crystal, space group, system, theory, remark, result
Ca3ZrSi2O9, P21/c, "F on O's site, in the growth that favours it most", ML-r2SCAN with HSE06 band edges, further charges may be stable, formation energy ΔEf with the Fermi level at the center of the bandgap -0.33 eV
a-Te₁₅.₈Al₁₀.₉Si₈.₄O₆₄.₉, -, -, ML-r2SCAN with HSE06's shift, a learned potential made the glass; this method failed a lab check, estimated Tauc gap 3.98 eV
Mn₃SiC, I4/mcm, "neutral missing Si atom, Si-rich", ML-r²SCAN, -, E_f 2.24 eV
C₉H₁₃Cl₃N₂O, P1̄, missing Cl atom, ML-DD-RSH-CAM, further charges may be stable, (-/0) acceptor level above the valence band 5.01 eV